Approximate values from a learned model (not first-principles results):

ML-r²SCAN+rVV10 run on amorphous Si47Hf28Ge22Zn3 oxide (remark: a learned potential made the glass) finished: density = 4.41 g/cm³
ML-DFT (r2SCAN) run on amorphous In57Sn19Te24 (remark: a learned potential made the glass) finished: static dielectric constant = 32.2
ML-DFT (r2SCAN) run on amorphous Ti87Sc13 oxide (remark: a learned potential made the glass) finished: static dielectric constant = 30.5
ML-DFT (r2SCAN) run on Ag5O12Ti3 (Pnma) finished: formation energy = -1.53 eV per atom
ML-DFT (r2SCAN) run on Rh8SrY3(01-15) surface (R3m) finished: surface energy = 1.74 J/m²
ML-DFT (r2SCAN) run on largely disordered Cu3Ba/a-Al2O3 interface (remark: a learned potential made the glass; this method failed a lab check) finished: effective work function = 3.30 eV
ML-r²SCANh run on LuRbSe3Zn (Cmcm) finished: electronic permittivity = 4.87
ML-DFT (r2SCAN) run on CuSe(0001) surface (P-3m1) finished: work function = 5.61 eV
ML-r²SCAN+U run on ULa4O8 (C2/c), at 300 K finished: isotopically pure lattice thermal conductivity = 4.5 W/(m K)
ML-r²SCAN+rVV10 run on amorphous Zr60Ti20La20 oxide (remark: a learned potential made the glass) finished: Young's modulus = 121 GPa
ML-DFT (PBEsol) run on Ge2Y3 (R-3) finished: bulk modulus = 68 GPa
ML-DFT (r2SCAN) run on O9Sr4Ta2 (C2/c) finished: electron effective mass = 1.33 electron masses
ML-DFT (r2SCAN) run on AuCo(10-14) surface (R-3m) finished: work function = 4.85 eV
ML-r²SCAN+rVV10 run on tetragonal tantalum arsenide (101) on top of rhombohedral NaInSe2(01-12), lattice match 3 (remark: this method failed a lab check) finished: work of separation = 1.23 J/m²
ML-r²SCAN+rVV10 run on bilayer MnTe2 (remark: this method failed a lab check) finished: work of separation = 0.384 J/m²
ML-r²SCAN+rVV10 run on cubic Mo3Ga(110) on top of tetragonal NbIr(101) (remark: this method failed a lab check) finished: work of separation = 4.95 J/m²
ML-hybrid DFT (HSE06) run on Bi2OS2 (P4/nmm), sulfur-on-bismuth antisite (remark: further charges may be stable) finished: transition level above valence band (0/-1) = 0.79 eV
ML-DD-RSH-CAM with spin-orbit coupling run on Mg5TeSe3S (R-3m) finished: predicted band gap = 1.43 eV
ML-DFT (r2SCAN) run on Bi0.53Si0.47OxNy glass (N/(N+O) = 0.45) (remark: a learned potential made the glass) finished: static dielectric constant = 17.9
ML-DFT (r2SCAN) run on Pt2ScZn (Fm-3m), Zn_Pt + Pt_Zn antisite pair, charge: 0 finished: energy to exchange two nearby atoms = 1.03 eV
an ML model of a dielectric-dependent hybrid + SOC run on BaTi0.5Ge0.5O3/PbTiO3 on SrTiO3(001) (remark: this method failed a lab check) finished: hole barrier from the first layer into the second = -1.15 eV
ML-r²SCAN+rVV10 with HSE06 band edges run on cubic radium(110) contact to trigonal neodymium oxide (0001) (remark: this method failed a lab check; 4f levels left out) finished: electron barrier = 0.75 eV
ML-r²SCAN and r²SCAN+rVV10 run on AsCaSbSrZn (Cmc21) finished: electronic permittivity = 9.7
ML-r²SCAN+rVV10 run on AuSe2Y (Ima2) finished: electron effective mass = 0.33 electron masses